Machine-learning estimates for materials that may not exist:

ML-r2SCAN meta-GGA run on Sn3W on amorphous Al2O3 (remark: a learned potential made the glass) finished: ideal work of separation with unrelaxed surfaces = 0.40 J/m²
ML-DFT-LDA run on RhPt6Mn (013) surface (space group Pm) finished: work function = 5.70 eV
ML-r2SCAN meta-GGA run on Ag with H in solid solution (900 K) finished: free energy change per solute atom on segregation from the bulk to grain boundaries = 0.01 eV
ML-r²SCAN+rVV10 run on GaSb(110)/GeSb2Te4(0001) (remark: this method failed a lab check) finished: ideal work of separation = 0.27 J/m²
ML-r²SCAN+rVV10 run on Zn2AuCa3 (space group P4/mmm) finished: formation energy per atom = -0.43 eV per atom
ML-r²SCAN with HSE06 band edges run on ordered Cd0.5Zn0.5O (space group Pmc21), Ni-for-O substitution (NiO) (remark: further charges may be stable) finished: transition level ε(0/1+) measured from the VBM = 1.48 eV
ML-HSE06 hybrid DFT run on Nd3Lu13O24 (space group Amm2) finished: high-frequency dielectric constant ε∞ = 3.65
ML-r2SCAN meta-GGA run on CaSn3Te4 (space group R3m) finished: high-frequency dielectric constant ε∞ = 25.3